{"formula": "monoclinic VScSr2O6", "sg": "P21/c", "case": "at a temperature of 300 K", "xc": "ML-DFT-r2SCAN", "isotopically pure lattice thermal conductivity [W/(m K)]": 2.45}
{"formula": "triclinic MoCo3In3Zn3Ca6O20", "sg": "P-1", "case": "at a temperature of 300 K", "xc": "ML-r2SCAN+U", "isotopically pure lattice thermal conductivity [W/(m K)]": 3.7}
{"formula": "Bi3O4F", "sg": "R-3m", "case": "temperature: 300", "xc": "ML-DFT-r2SCAN", "mean lattice thermal conductivity with one isotope of each element at 300 K by the Boltzmann equation in r2SCAN [W/(m K)]": 1.51}
{"formula": "aeschynite-type calcium metaniobate", "case": "at a temperature of 300 K", "xc": "ML-DFT-r2SCAN", "isotopically pure lattice thermal conductivity [W/(m K)]": 4.6}
{"formula": "orthorhombic Li5GeSbSe3", "sg": "Fdd2", "case": "at a temperature of 300 K", "xc": "ML-r2SCAN+rVV10", "isotopically pure lattice thermal conductivity [W/(m K)]": 1.55}
{"formula": "monoclinic InCdRbSe3", "sg": "C2/c", "case": "at a temperature of 300 K", "xc": "ML-r2SCAN+rVV10", "isotopically pure lattice thermal conductivity [W/(m K)]": 0.54}
{"formula": "orthorhombic TiTlRbO3", "sg": "Amm2", "case": "at a temperature of 300 K", "xc": "ML-r2SCAN+U", "isotopically pure lattice thermal conductivity [W/(m K)]": 1.58}
{"formula": "monoclinic Ti2ZnCaO6", "sg": "C2/c", "xc": "ML-DFT-r2SCAN", "mean lattice thermal conductivity with one isotope of each element at 300 K by the Boltzmann equation in r2SCAN [W/(m K)]": 3.4}
{"formula": "monoclinic Al5FrS8", "sg": "C2/m", "xc": "ML-DFT-r2SCAN", "mean lattice thermal conductivity with one isotope of each element at 300 K by the Boltzmann equation in r2SCAN [W/(m K)]": 2.58}
{"formula": "orthorhombic W3TeS5", "sg": "Cmc21", "case": "at a temperature of 300 K", "xc": "ML-r2SCAN+rVV10", "isotopically pure lattice thermal conductivity [W/(m K)]": 53}
{"formula": "monoclinic ZrIn2Bi2TeW2O13", "sg": "P21", "case": "at a temperature of 300 K", "xc": "ML-DFT-r2SCAN", "isotopically pure lattice thermal conductivity [W/(m K)]": 1.54}
{"formula": "triclinic Ce4Sr2RaBaAs8", "sg": "P-1", "case": "temperature: 300", "xc": "ML-r2SCAN+rVV10", "mean lattice thermal conductivity with one isotope of each element at 300 K by the Boltzmann equation in r2SCAN [W/(m K)]": 4.0}
{"formula": "tetragonal Al2YbCl8", "sg": "I41/acd", "case": "at a temperature of 300 K", "xc": "ML-r2SCAN+rVV10", "isotopically pure lattice thermal conductivity [W/(m K)]": 0.58}
{"formula": "orthorhombic Ba3Y2Ge2PtO10", "sg": "Fdd2", "case": "at a temperature of 300 K", "xc": "ML-DFT-r2SCAN", "isotopically pure lattice thermal conductivity [W/(m K)]": 1.32}
{"formula": "tetragonal BaCa3Se4", "sg": "P4/mmm", "case": "at a temperature of 300 K", "xc": "ML-r2SCAN+rVV10", "isotopically pure lattice thermal conductivity [W/(m K)]": 5.8}
{"formula": "Li21SnW14SeN36", "sg": "R-3", "xc": "ML-DFT-r2SCAN", "mean lattice thermal conductivity with one isotope of each element at 300 K by the Boltzmann equation in r2SCAN [W/(m K)]": 6.3}
{"formula": "orthorhombic W3MoLu2Cs2O16", "sg": "Aem2", "case": "at a temperature of 300 K", "xc": "ML-DFT-r2SCAN", "isotopically pure lattice thermal conductivity [W/(m K)]": 1.01}
{"formula": "triclinic Nd3Sb5O12", "sg": "P1", "case": "at a temperature of 300 K", "xc": "ML-DFT-r2SCAN", "isotopically pure lattice thermal conductivity [W/(m K)]": 1.32}
{"formula": "orthorhombic CaAl2S4 (calcium thioaluminate)", "sg": "Cccm", "case": "at a temperature of 300 K", "xc": "ML-DFT-r2SCAN", "isotopically pure lattice thermal conductivity [W/(m K)]": 3.3}
{"formula": "monoclinic MgAg2SiTeSe3", "sg": "Cm", "case": "at a temperature of 300 K", "xc": "ML-DFT-r2SCAN", "isotopically pure lattice thermal conductivity [W/(m K)]": 0.67}
{"formula": "monoclinic TiTa2ZrN6", "sg": "P21/m", "xc": "ML-DFT-r2SCAN", "mean lattice thermal conductivity with one isotope of each element at 300 K by the Boltzmann equation in r2SCAN [W/(m K)]": 5.4}
{"formula": "SrCa3Se4", "sg": "Cmmm", "case": "at 300 K", "xc": "ML-r2SCAN+rVV10", "isotopically pure lattice thermal conductivity [W/(m K)]": 10.6}
{"formula": "monoclinic SrGeV2O8", "sg": "C2/m", "case": "temperature: 300", "xc": "ML-DFT-r2SCAN", "mean lattice thermal conductivity with one isotope of each element at 300 K by the Boltzmann equation in r2SCAN [W/(m K)]": 2.84}
{"formula": "cubic Cd3BeS4", "sg": "P-43m", "case": "at a temperature of 300 K", "xc": "ML-r2SCAN+rVV10", "isotopically pure lattice thermal conductivity [W/(m K)]": 7.5}
{"formula": "monoclinic Cu2Y3LiSi2S10", "sg": "P21", "case": "at a temperature of 300 K", "xc": "ML-DFT-r2SCAN", "isotopically pure lattice thermal conductivity [W/(m K)]": 1.17}
{"formula": "SnMo2O8", "sg": "C2/m", "case": "temperature: 300", "xc": "ML-r2SCAN+rVV10", "mean lattice thermal conductivity with one isotope of each element at 300 K by the Boltzmann equation in r2SCAN [W/(m K)]": 4.5}
{"formula": "orthorhombic GaSeI", "sg": "Pca21", "xc": "ML-r2SCAN+rVV10", "mean lattice thermal conductivity with one isotope of each element at 300 K by the Boltzmann equation in r2SCAN [W/(m K)]": 1.35}
{"formula": "orthorhombic Sc3Li10Rb5O12", "sg": "I212121", "case": "at a temperature of 300 K", "xc": "ML-DFT-r2SCAN", "isotopically pure lattice thermal conductivity [W/(m K)]": 1.49}
{"formula": "orthorhombic Fe2SrO4", "sg": "Cmcm", "xc": "ML-DFT-r2SCAN", "mean lattice thermal conductivity with one isotope of each element at 300 K by the Boltzmann equation in r2SCAN [W/(m K)]": 4.2}
{"formula": "monoclinic TlYLa2O6", "sg": "P21/c", "case": "at a temperature of 300 K", "xc": "ML-DFT-r2SCAN", "isotopically pure lattice thermal conductivity [W/(m K)]": 2.21}
{"formula": "triclinic IrNaSe2", "sg": "P-1", "case": "temperature: 300", "xc": "ML-r2SCAN+rVV10", "mean lattice thermal conductivity with one isotope of each element at 300 K by the Boltzmann equation in r2SCAN [W/(m K)]": 4.7}
{"formula": "MnSe", "sg": "Fm-3m", "case": "at 300 K", "xc": "ML-DFT-r2SCAN", "isotopically pure lattice thermal conductivity [W/(m K)]": 4.6}